{"compound": "InMg2NaO4", "space_group": "I-42m", "method": "ML-r2SCAN+rVV10", "mean electron effective mass [electron masses]": 0.4}
{"compound": "CFeKO5", "space_group": "P6_3/mmc", "method": "ML-DFT-r2SCAN", "mean electron effective mass [electron masses]": 5}
{"compound": "AlFMgO4Si", "space_group": "P-1", "method": "ML-DFT-r2SCAN", "mean electron effective mass [electron masses]": 0.4}
{"compound": "Cl6SnTi", "space_group": "R-3", "method": "ML-r2SCAN+rVV10", "mean electron effective mass [electron masses]": 4}
{"compound": "BaLa2O12Sr2Ti3", "space_group": "P1", "method": "ML-DFT-r2SCAN", "mean electron effective mass [electron masses]": 1.0}
{"compound": "Pr(ClO3)3·2H2O", "space_group": "P2_12_12_1", "method": "ML-r2SCAN+rVV10", "mean electron effective mass [electron masses]": 8}
{"compound": "Ag3GeO5Sc", "space_group": "C222_1", "method": "ML-DFT-r2SCAN", "mean electron effective mass [electron masses]": 0.5}
{"compound": "AgBr2Cs4I", "space_group": "P2/m", "method": "ML-r2SCAN+rVV10", "mean electron effective mass [electron masses]": 0.7}
{"compound": "erbium oxyhydroxide", "space_group": "P2_1/m", "method": "ML-DFT-r2SCAN", "mean electron effective mass [electron masses]": 0.5}
{"compound": "In2Se5", "space_group": "C2/m", "method": "ML-r2SCAN+rVV10", "mean electron effective mass [electron masses]": 0.24}
{"compound": "LuO3Sc", "space_group": "P6_3cm", "method": "ML-HSE06 with spin-orbit coupling where it matters, over all directions", "mean electron effective mass [electron masses]": 0.9}
{"compound": "FH15Li8N6O4S", "space_group": "P-1", "method": "ML-r2SCAN+rVV10", "mean electron effective mass [electron masses]": 0.7}
{"compound": "AtO6RbSr2", "space_group": "R3", "method": "ML-DFT-r2SCAN", "mean electron effective mass [electron masses]": 0.9}
{"compound": "F8Mn2Np", "space_group": "C2/m", "method": "ML-r2SCAN+rVV10", "mean electron effective mass [electron masses]": 24}
{"compound": "C2Cl16Ge3Pb3", "space_group": "Fmm2", "method": "ML-r2SCAN+rVV10", "mean electron effective mass [electron masses]": 1.7}
{"compound": "Ba(OH)I", "space_group": "Pnma", "method": "ML-r2SCAN, without spin-orbit coupling, over all directions", "mean electron effective mass [electron masses]": 0.4}